ML-r2SCAN+rVV10, quasi-harmonic to first order gives CaSb2Te6RuRh4 in R3m a mean linear thermal expansion at 300 K by r2SCAN of 9.7 10⁻⁶/K. ML-r2SCAN+rVV10 predicts that amorphous Hf$_{0.57}$Ta$_{0.43}$O$_{x}$ (remark: a learned potential made the glass) has a density of 8.74 g/cm³. ML-r2SCAN+rVV10 gives amorphous Sb32Ag68 (remark: a learned potential made the glass) a Young's modulus of 46.6 GPa. ML-r²SCAN predicts that SrGeOS in Pbcm has a static permittivity of 10.3. ML-r²SCAN gives the RuB2/GaN(10-10) interface an interface energy of 1.85 J/m². ML-r²SCAN gives rhombohedral Hf3AlV12GaRu17 in R-3m a bulk modulus of 249 GPa. ML-r2SCAN+rVV10 predicts that a film of orthorhombic Ti9Se2(010) on fcc Cu(111) (remark: this method failed a lab check) has a work of separation of 2.47 J/m². ML-HSE predicts that tetragonal ScTaNbO6(100) in P4_2nm (from the bulk band edges) has an ionization energy of 5.40 eV.